Machine-learning estimates, not calculations

| crystal | space group | case | method | remark | result |
|---|---|---|---|---|---|
| HfO2 | Pca21 | Fe migration by the vacancy mechanism, polar orthorhombic, on Hf's site, paired with a vacancy of Hf, charge -3 | surrogate DFT (r2SCAN) | - | migration barrier 2.85 eV |
| bixbyite Y₂O₃ | - | Kᵢ-Oᵢ associate | ML-estimated hybrid DFT (HSE06) | - | binding energy of the complex for (Kᵢ-Oᵢ)²⁺ from Kᵢ⁺ + Oᵢ⁺ (positive means attraction) -0.17 eV |
| 2H-MoS₂ | P6₃/mmc | Y(Mo)-V(S) associate | estimated hybrid DFT (HSE06) | shallow levels aren't counted | trap level Et − Ev (-/2-) 0.52 eV |
| α-Al₂O₃ | R-3c | Mo(Al)-Zr(Al) associate | estimated hybrid DFT (HSE06) | - | binding energy of the complex for p-type limit, EF = Ev (positive means attraction) -1.2 eV |
| alpha-SnO | P4/nmm | La(Sn)-Kᵢ associate | ML-hybrid DFT (HSE06) | - | binding energy of the complex for neutral pair from neutral constituents (positive means attraction) 0.83 eV |
| h-BN | P6₃/mmc | Be(B)-Nb(B) associate | surrogate hybrid DFT (HSE06) | - | binding energy of the complex for EF = Ev + Eg/2 (positive means attraction) 1.33 eV |
| zinc-blende GaAs | F-43m | Ti(Ga)-Zn(Ga) associate | surrogate hybrid DFT (HSE06) | - | binding energy of the complex for (Ti(Ga)-Zn(Ga))⁻ from Ti(Ga)⁰ + Zn(Ga)⁻ (positive means attraction) 0.04 eV |
| LaAlO3 | R-3c | W migration by the interstitial mechanism, rhombohedral, charge +6 | surrogate DFT (r2SCAN) | - | migration barrier 3.5 eV |
| cubic Sc₂O₃ | - | Te(O)-W(Sc) associate | estimated hybrid DFT (HSE06) | - | binding energy of the complex for (Te(O)-W(Sc))²⁻ from Te(O)⁰ + W(Sc)²⁻ (positive means attraction) 1.6 eV |
| alpha-quartz SiO₂ | - | B(Si)-Feᵢ associate | ML-estimated hybrid DFT (HSE06) | shallow levels aren't counted | trap level Et − Ev (0/-) 5.86 eV |
| Ge-I | - | N(Ge)-Te(Ge) associate | ML-predicted hybrid DFT (HSE06) | - | binding energy of the complex for (N(Ge)-Te(Ge))⁺ from N(Ge)⁻ + Te(Ge)²⁺ (positive means attraction) 1.77 eV |
| zinc-blende ZnSe | F-43m | Ge(Zn)-Li(Zn) associate | ML-hybrid DFT (HSE06) | - | binding energy of the complex for (Ge(Zn)-Li(Zn))⁺ from Ge(Zn)²⁺ + Li(Zn)⁻ (positive means attraction) 0.81 eV |